Within ML-HSE06 on a learned potential's paths, Ca migration by the vacancy mechanism in Ca2FeO3 (Immm) (charge: 2, path: the easiest) is found to have a migration barrier of 1.1 eV.